* TiCoSb (space group F-43m), Te on Sb's site: ML-r²SCAN with HSE06 band edges (remark: further charges may be stable) transition level above valence band (0/-1) 1.6 eV
* Rb₂Sb₄S₇ (space group P-1), Vac_S: ML-r²SCAN+rVV10 with HSE06 band edges (remark: further charges may be stable) transition level above valence band (0/-1) 1.8 eV
* Ag₃Zn₂Sr₃Te₃F₇ (space group P4nc), Ag_Sr: ML-HSE06 (remark: further charges may be stable) transition level above valence band (0/-1) 0.0 eV
* Mg2Si5N8 (space group Pmn21), N on Si's site: ML-HSE06 (remark: further charges may be stable) transition level above valence band (0/-1) 2.6 eV
* AuAsO₄ (space group C2/c), N_O: ML-r²SCAN with HSE06 band edges (remark: further charges may be stable) transition level above valence band (0/-1) 2.8 eV
* ordered Rb₁.₅K₀.₅MgH₄ (space group P-3m1), Vac_H: ML-r²SCAN with HSE06 band edges (remark: further charges may be stable) transition level above valence band (0/-1) 4.4 eV
* ordered Hf₀.₈₇₅Zr₀.₁₂₅O₂ (space group P-1), Nb_Hf: ML-r²SCAN with HSE06 band edges (remark: further charges may be stable) transition level above valence band (0/-1) 4.2 eV
* ordered ZnSe₀.₅S₀.₅ (space group P3m1), N_S: ML-HSE06 (remark: further charges may be stable) transition level above valence band (0/-1) 0.1 eV
* ZnO2 (space group Pa-3), interstitial H: ML-r²SCAN with HSE06 band edges (remark: further charges may be stable) transition level above valence band (0/-1) 1.0 eV
* SrIn2ZrN4 (space group P-3m1), Al on Zr's site: ML-r²SCAN with HSE06 band edges (remark: further charges may be stable) transition level above valence band (0/-1) 0.3 eV
* BaSc2Si3O10 (space group P21/m), K on Ba's site: ML-HSE06 (remark: further charges may be stable) transition level above valence band (0/-1) 0.7 eV
* ZnCO₃ (zinc carbonate) (space group R-3c), Cuᵢ: ML-HSE06 (remark: further charges may be stable) transition level above valence band (0/-1) 4.9 eV
* YSc2N3 (space group P-3m1), Mg on Sc's site: ML-r²SCAN with HSE06 band edges (remark: further charges may be stable) transition level above valence band (0/-1) 0.0 eV
* Li₂ZrO₃ (lithium metazirconate) (space group Fddd), Mg_Zr: ML-r²SCAN with HSE06 band edges (remark: further charges may be stable) transition level above valence band (0/-1) 1.2 eV
* BaGe₂O₅ (barium digermanate) (space group Cmce), Sb_Ge: ML-r²SCAN with HSE06 band edges (remark: further charges may be stable) transition level above valence band (0/-1) 3.6 eV
* VBa₃GeO₇ (space group P-1), N_O: ML-HSE06 (remark: further charges may be stable) transition level above valence band (0/-1) 1.5 eV
* ZnCu₂SiTe₂S₂ (space group C2), P_Si: ML-r²SCAN with HSE06 band edges (remark: further charges may be stable) transition level above valence band (0/-1) 1.1 eV
* Na₃TaS₄ (sodium tetrathiotantalate) (space group P-43m), Na_Ta: ML-HSE06 (remark: further charges may be stable) transition level above valence band (0/-1) 1.9 eV
* AlCu₂BS₄ (space group I-4), Be_B: ML-r²SCAN with HSE06 band edges (remark: further charges may be stable) transition level above valence band (0/-1) 0.4 eV
* CaSiN2 (space group P21/c), interstitial N: ML-r²SCAN with HSE06 band edges (remark: further charges may be stable) transition level above valence band (0/-1) 1.7 eV
* Zn₃SeS₂ (space group Cc), Se_Zn: ML-r²SCAN with HSE06 band edges (remark: further charges may be stable) transition level above valence band (0/-1) 2.1 eV
* lanthanum gold fluoride (LaAu₃F₁₂) (space group R-3c), Vac_La: ML-DD-RSH-CAM (remark: further charges may be stable) transition level above valence band (0/-1) 3.1 eV
* La2TiO5 (space group Pnma), N on O's site: ML-r²SCAN with HSE06 band edges (remark: further charges may be stable) transition level above valence band (0/-1) 2.0 eV
* CsLiMnS2 (space group I-4m2), Fe on Li's site: ML-DD-RSH-CAM (remark: further charges may be stable) transition level above valence band (0/-1) 4.8 eV
* sodium magnesium vanadium oxide (NaMgVO₄) (space group Pnma), Va_V: ML-r²SCAN with HSE06 band edges (remark: further charges may be stable) transition level above valence band (0/-1) 3.1 eV
* LaMo5O12 (space group R-3m), F on O's site: ML-HSE06 (remark: further charges may be stable) transition level above valence band (0/-1) 2.3 eV
* PbS₂ (lead(IV) sulfide) (space group Pa-3), Si_S: ML-r²SCAN+rVV10 with HSE06 band edges (remark: further charges may be stable) transition level above valence band (0/-1) 0.3 eV
* Si₃As₂Se₃ (space group P-4), F_Se: ML-HSE06 (remark: further charges may be stable) transition level above valence band (0/-1) 1.4 eV
* K₃Ca₆Bi₈H₄Au₇ (space group Cc), Vac_Au: ML-r²SCAN+rVV10 with HSE06 band edges (remark: further charges may be stable) transition level above valence band (0/-1) 0.0 eV
* Ta-Ru-Pt-Sn compound Ta₂RuPtSn₂ (space group I-42d), Al_Sn: ML-r²SCAN with HSE06 band edges (remark: further charges may be stable) transition level above valence band (0/-1) 0.0 eV
* magnesium cadmium beryllium telluride (Mg₂CdBe₂Te₅) (space group C2), Sb_Te: ML-r²SCAN+rVV10 with HSE06 band edges (remark: further charges may be stable) transition level above valence band (0/-1) 0.9 eV
* Cu₂CdSnS₄ (CCdTS) (space group I-42m), Li_Cd: ML-HSE06 (remark: further charges may be stable) transition level above valence band (0/-1) 0.1 eV